Estimates, from a fitted model

Ca₁.₉₆Eu₀.₀₄MgSb₂ has an ML-estimated E_g of 1.09 electronvolts at room temperature.
AlO has an ML-estimated heat conductivity of 22 W m⁻¹ K⁻¹ at room temperature.
NiCu₀.₃Fe₀.₇ has an ML-estimated Debye temperature θ_D of 328 kelvins at room temperature.
Ca3TeO6 has an ML-estimated formation enthalpy of -2.72 eV/atom at room temperature.
CsAgTe₀.₃Se₀.₇ has an ML-estimated heat conductivity of 0.72 W m⁻¹ K⁻¹ at room temperature.
Ba₂NiNa₂Se₂O₂ has an ML-estimated Hill shear modulus of 21 GPa at room temperature.
Sr2YCu3O7 has an ML-estimated Hill shear modulus of 63 GPa at room temperature.
FSe₂ [P6/mmm, No. 191] has an ML-estimated lattice constant of 6.25 Å at room temperature.
Ca3PbCl8 has an ML-estimated C_11 of 33.1 gigapascals at room temperature.
SmMn₂Si₁.₄Ge₀.₆ (I4/mmm, No. 139) has an ML-estimated lattice parameter c of 10.37 angstroms at room temperature.
Ga₃Tb₂Ta₄C₃ has an ML-estimated thermal expansion coefficient of 6.8 ppm/°C at room temperature.
Ag₃Se₂H has an ML-estimated E_g of 1.21 electronvolts at room temperature.
LaMn₀.₉₃Bi₀.₄As₁.₆ [P4/nmm, No. 129] has an ML-estimated bulk modulus of 54 GPa at room temperature.
Eu3Ta3Ni2O14 has an ML-estimated average atomic volume of 11.07 Å³ per atom at room temperature.
InCaSi₃HO₉ has an ML-estimated Young modulus of 110 GPa at room temperature.
NdTmO3 has an ML-estimated formation enthalpy of -3.84 eV/atom at room temperature.